SnSrS3 (Pnma, No. 62), Er substitutional on Sr (ErSr)
functional: ML-HSE06
remark: further charges may be stable; 4f levels left out
transition level above valence band (+1/0): 1.61 eV

Pb3MoFe2In4 (I4/mmm, No. 139)
functional: ML-r2SCAN
shear modulus: 23.0 GPa

cubic Rb2O(111)/monoclinic MgV2O6(001) interface
functional: ML-r2SCAN+rVV10 with HSE06 band edges
valence offset (film less substrate): 2.84 eV

monolayer ZrS3 in contact with Pd(100)
functional: ML-r2SCAN+rVV10 with HSE06 band edges
remark: this method failed a lab check
electron barrier: 0.46 eV

Bi12CO20 (I23), (211) surface, from the bulk band edges
functional: ML-HSE06
ionization potential: 6.04 eV

RaSrAg2F4 (I4/mmm)
functional: ML-r2SCAN
estimated band gap: 0.00 eV

C6H8Cl2O4Pb2 (P21/c, No. 14)
functional: ML-r2SCAN
remark: without LO-TO splitting
top optical phonon: 3297 cm⁻¹

TaYF8 (Pm-3m, No. 221), at 300 K
functional: ML-r2SCAN+rVV10
isotopically pure lattice thermal conductivity: 1.70 W/(m K)

Au3TaS4 (P-43m)
functional: ML-r2SCAN
electronic permittivity: 6.41

Ni16Ca7SrP16(0001) surface (P3m1, No. 156)
functional: ML-r2SCAN
work function: 2.73 eV

SnSbTe2I (P321), (0001) surface
functional: ML-r2SCAN+rVV10
ionization potential: 5.38 eV

Pd3Ba2O8 (C2/m, No. 12), at 300 K
functional: ML-r2SCAN
isotopically pure lattice thermal conductivity: 8.5 W/(m K)